{"compound": "AuIn4Sc5", "space_group": "P4/mmm", "method": "ML-r2SCAN", "enthalpy of formation [eV/atom]": -0.60}
{"compound": "BaCa2Pt2", "space_group": "Cmc2_1", "method": "ML-r2SCAN+rVV10", "bare plasma frequency ωpl [eV]": 2.20}
{"compound": "a-Ge–As–Te–Se (26 at.% Ge, 10 at.% As, 32 at.% Te and 32 at.% Se)", "method": "an ML model of a learned potential", "ρ [g/cc]": 4.71}
{"compound": "AsRh3Se7", "space_group": "R3", "system": "Rh vacancy", "method": "ML-r2SCAN+rVV10 with HSE06 band edges", "remark": "further charges may be stable", "charge-state transition level (-/0) referenced to the VBM [eV]": 0.28}